formula & space group & method & linear spin-splitting coefficient for holes [eV Å] \\
\hline
SrAgOI & R-3m & ML-r2SCAN + spin-orbit coupling & 0.0000 \\
BaBi2Fe2O7 & C2 & ML-r2SCAN + spin-orbit coupling & 0.1277 \\
Fr2NaPaO4 & P2/m & ML-r2SCAN + spin-orbit coupling & 0.0000 \\
C$_{36}$H$_{34}$O$_{2}$ & P-1 & ML-r2SCAN + spin-orbit coupling & 0.0000 \\
Rb$_{2}$BrF & P4/nmm & ML-r2SCAN + spin-orbit coupling & 0.0000 \\
CaGaSbO$_{5}$ & C2/c & ML-r2SCAN + spin-orbit coupling & 0.0000 \\
Al2TeAs4 & I4/m & ML-r2SCAN + spin-orbit coupling & 0.0000 \\
BiAsSe$_{3}$ & Pnma & ML-r2SCAN + spin-orbit coupling & 0.0000 \\
Cs$_{2}$BeThSe$_{4}$ & P2/m & ML-r2SCAN + spin-orbit coupling & 0.0000 \\
Ba$_{2}$MgSnSe$_{5}$ & Cmc2$_{1}$ & ML-r2SCAN + spin-orbit coupling & 0.1274 \\
K$_{2}$LiCs$_{3}$Cl$_{6}$ & C2/m & ML-r2SCAN + spin-orbit coupling & 0.0000 \\
Ag$_{3}$Sc$_{3}$ZrS$_{8}$ & R-3m & ML-r2SCAN + spin-orbit coupling & 0.0000 \\